Estimated by a model fitted to DFT

formula	theory	remark	work of separation [J/m²]
Fd-3m Ge(100) on P42/mnm FeGa3(001)	ML-estimated r2SCAN+rVV10	-	2.08
Cr(100) on top of Cs(100)	ML-estimated r2SCAN+rVV10	-	0.59
Pnnm CrB4(101) on P42/n Zr3Ge(100)	ML-estimated r2SCAN+rVV10	-	3.78
P63/mmc Cr2AlC(0001) on Pm-3m Ca3BiN(110)	ML-estimated r2SCAN+rVV10	this method failed a lab check: work of separation	1.18
Sc$_2$C(0001) on top of TaSi$_2$(0001)	ML-estimated r2SCAN+rVV10	-	3.59
wurtzite-structured BeO(11$\bar{2}$0)–Rh(111) interface	ML-estimated r2SCAN+rVV10	this method failed a lab check: a work of adhesion's change between two substrates	1.05
PtSn(10$\bar{1}$0) on top of TaGe$_2$(10$\bar{1}$0)	ML-estimated r2SCAN+rVV10	-	2.06
ZrB$_2$(0001) on top of CuCl(100)	ML-estimated r2SCAN+rVV10	this method failed a lab check: work of separation	2.93